# Output of a DFT surrogate for real and hypothetical materials

ML-r2SCAN+rVV10 shifted to the HSE06 gap gives monoclinic cesium sodium aluminum arsenide Cs₂NaAlAs₂ (space group #12) a birefringence at long wavelengths of 0.15. ML-r2SCAN shifted to the HSE06 gap predicts that orthorhombic rubidium thallium tantalum oxide Rb₂TlTaO₄ (space group #44) has a birefringence at long wavelengths of 0.027. ML-r2SCAN shifted to the HSE06 gap predicts that orthorhombic Ta₃Se₇F (space group #65) has a birefringence at long wavelengths of 1.0. ML-r2SCAN shifted to the HSE06 gap predicts that monoclinic Nb₃Ca₃Na₁₀Rb₅P₁₂ (space group #9) has a birefringence at long wavelengths of 0.05. ML-r2SCAN+rVV10 shifted to the HSE06 gap predicts that HgHfCl6 (space group R-3) has a birefringence at long wavelengths of 0.026. ML-r2SCAN+rVV10 shifted to the HSE06 gap gives orthorhombic NpF₅ (neptunium pentafluoride) (space group #36) a birefringence at long wavelengths of 0.09. ML-r2SCAN shifted to the HSE06 gap predicts that monoclinic Nb₂PuCs₂SO₁₂ (space group #4) has a birefringence at long wavelengths of 0.07. ML-r2SCAN shifted to the HSE06 gap gives trigonal calcium magnesium vanadium fluoride CaMgVF₆ (space group #163) a birefringence at long wavelengths of 0.012. ML-r2SCAN shifted to the HSE06 gap predicts that triclinic Pb₃PBi₂O₉ (space group #1) has a birefringence at long wavelengths of 0.10. ML-r2SCAN+rVV10 shifted to the HSE06 gap predicts that triclinic C₃H₉Li₂NO₇Bi (space group #2) has a birefringence at long wavelengths of 0.06. ML-r2SCAN+rVV10 shifted to the HSE06 gap predicts that MgB2As2 (space group R-3m) has a birefringence at long wavelengths of 0.3. ML-r2SCAN shifted to the HSE06 gap gives rhombohedral LaWN₃ (lanthanum tungsten nitride) (space group #161) a birefringence at long wavelengths of 0.4.